CaMoO4 (001) covered by NbIr (110) by ML-r²SCAN+rVV10 with HSE06 band edges (remark: this method failed a lab check) → electron barrier 0.54 eV
MnZn4 [#229], (110) face by ML-RPBE → adsorption energy of OH by RPBE -0.47 eV
SiO2 (001) (P41212)/CuMnAs (100) by ML-r²SCAN+rVV10 (remark: this method failed a lab check) → work of separation 1.71 J/m²
La2Ru3 [#64], (111) face by ML-RPBE → adsorption energy of OH by RPBE -1.63 eV